Q: What does ML-PBEsol + SOC give for Ni1 Te3 in Cmcm?
A: The phonon-limited resistivity at 300 K is 32.1 μΩ cm.

Q: What does ML-r2SCAN give for amorphous SiO2/HfO2 with an oxide layer of 50% Mo and 50% Gd (remark: a learned potential made the glass; this method failed a lab check; the HfO2 is largely crystalline)?
A: The threshold shift is -0.274 V.